formula  symmetry  theory  remark  result
BiThPaO6  Imm2  ML-DFT (r2SCAN)  -  modulus of rigidity (G) 69 GPa
a-(PbO)0.8(ZrO2)0.2  -  ML-DFT (r2SCAN)  a learned potential made the glass  total dielectric constant (electronic + ionic) 21
a-Si0.63Ti0.37O1.714N0.19  -  ML-hybrid DFT (HSE06)  a learned potential made the glass  predicted electronic band gap taking tail states into account 3.6 eV
Os3Ta on amorphous HfSiO4, interfacial oxygen 2 nm⁻²  -  ML-DFT (r2SCAN)  a learned potential made the glass  rigid work of separation 1.6 J/m²